Estimated by a model fitted to DFT

When P-3m1 Ta2C(0001) on Pmmn Cu3Sn(100) is calculated with estimated r2SCAN+rVV10, the separation work is 3.9 J/m².
We ran estimated r2SCAN+rVV10 on LaInO3 (001) on CuInS2 (101) and found that its separation work is 1.33 J/m².